Estimates for ideal, clean interfaces

At the surrogate r2SCAN+rVV10 level, Pm-3m YPt3(100) on Pm-3m CsPbBr3(100) (remark: this method failed a lab check: work of separation) shows an ideal work of separation of 1.41 J/m2.
At the surrogate r2SCAN+rVV10 level, Pnma IrSi(101) on P-62m Pd2Si(10-10) shows an ideal work of separation of 3.26 J/m2.